ML-r2SCAN with HSE06 band edges predicts that $\mathrm{C_{As}}$ in ZnAlAsSe (R3m) (remark: further charges may be stable) has a transition level above valence band (0/-1) of 0.06 eV.

ML-r2SCAN with HSE06 band edges predicts that N on O's site in ZnSc2O4 (Fd-3m) (remark: further charges may be stable) has a transition level above valence band (0/-1) of 2.12 eV.